Compound	Space group	Theory	Remark	Result
amorphous In61Sn26Ga13 oxide	-	ML-r2SCAN	a learned potential made the glass	static dielectric constant 15
Zn₅P₂S₂	P-4m2	ML-r2SCAN	-	electronic permittivity by r2SCAN 8
amorphous Ge16As6Se78	-	ML-r2SCAN with HSE06's shift	a learned potential made the glass; this method failed a lab check	estimated Tauc gap 1.7 eV
RbF(100) (Fm-3m)/LaAlO₃(11-20) (R-3c), lattice match 2	-	ML-r2SCAN+rVV10 with HSE06 band edges	-	valence offset (film less substrate) -2.3 eV